Surrogate-model predictions

Task: estimate the surrogate HSE06 result for the Ag_Si-Y_Si complex in low quartz (SiO2) (remark: shallow levels aren't counted).
Answer: ε(-2/-3) referenced to the valence band edge 4.51 eV

Task: estimate the ML-HSE06 result for the Sc-on-Hf substitution and P at a site normally held by O side by side in HfO2 in Pca21 (remark: shallow levels aren't counted).
Answer: transition level for +6/+4 relative to the VBM 1.55 eV

Task: estimate the ML-HSE06 result for the Ca_Al-N_i pair in wurtzite AlN in P63mc (remark: shallow levels aren't counted).
Answer: (0/-1) level measured from the valence band maximum 2.76 eV

Task: estimate the surrogate HSE06 result for Fe on Al's site next to Mg on Al's site in alpha-Al2O3 in R-3c (remark: shallow levels aren't counted).
Answer: transition level for +1/0 relative to the VBM 0.85 eV

Task: estimate the surrogate HSE06 result for Li substituting for B beside Li replacing a B atom in bulk hexagonal BN (remark: shallow levels aren't counted).
Answer: transition level above valence band (0/-1) 2.39 eV

Q: What does ML-estimated HSE06 give for a N_O substitution paired with interstitial Ni in monoclinic Ga2O3 (remark: shallow levels aren't counted)?
A: The +2/+1 charge-state transition energy above the VBM is 1.36 eV.

Q: What does surrogate HSE06 give for the Li_i-O_i pair in cubic Y2O3 in Ia-3 (remark: shallow levels aren't counted)?
A: The ε(+2/+1) above the valence band maximum is 0.46 eV.

Task: estimate the estimated HSE06 result for the S_O substitutional defect next to an interstitial O atom in HfZrO4 in Pc (an ordered alloy) (remark: shallow levels aren't counted).
Answer: +6/+4 charge-state transition energy above the VBM 0.94 eV

Q: What does ML-HSE06 give for substitutional hafnium on the zirconium sublattice paired with tin replacing a zirconium atom in baddeleyite (ZrO2) (remark: shallow levels aren't counted)?
A: The 0/-2 ionization level above the VBM is 4.18 eV.

Q: What does surrogate HSE06 give for a nearest-neighbor pair of a Cl_i interstitial and C on the Ge site in germanium (remark: shallow levels aren't counted)?
A: The transition level for +1/0 relative to the VBM is 0.59 eV.

Q: What does ML-predicted HSE06 give for an interstitial Mn atom paired with one Nb atom in place of a host Ga atom at nearest-neighbour distance in α-GaN (remark: shallow levels aren't counted)?
A: The ε(+4/+3) − E_V is 0.72 eV.

Q: What does ML-HSE06 give for interstitial N beside a Pt atom occupying a Si site in 4H-SiC (remark: shallow levels aren't counted)?
A: The transition level for +1/0 relative to the VBM is 0.82 eV.

Q: What does ML-predicted HSE06 give for Fe on Al's site next to Hf on Al's site in rhombohedral LaAlO3 (remark: shallow levels aren't counted)?
A: The transition level above valence band (+2/+1) is 0.74 eV.